ML estimates for materials that may not exist.

At the ML-r²SCAN level, BaCu3NbO5 (#7) shows a predicted band gap of 0.89 eV.
According to ML-r²SCAN+rVV10, Rb4PbCd3Br12 (#229) has a predicted band gap of 2.22 eV.
According to ML-r²SCAN, Ag3Zn2Hf4 (#156) has a predicted band gap of 0.00 eV.
According to ML-r²SCAN, Zr4Mn3Fe3Ni2 (P63/mmc) has a predicted band gap of 0.00 eV.
At the ML-r²SCAN level, LaCo6Cu2TlSb24 (R-3) shows a predicted band gap of 0.00 eV.
At the ML-r²SCAN+rVV10 level, IrSrO (#14) shows a predicted band gap of 0.00 eV.
According to ML-r²SCAN, Ca2LaYSi2Ni4 (#215) has a predicted band gap of 0.00 eV.
According to ML-r²SCAN, Fe3Ni2Cu3 (#10) has a predicted band gap of 0.00 eV.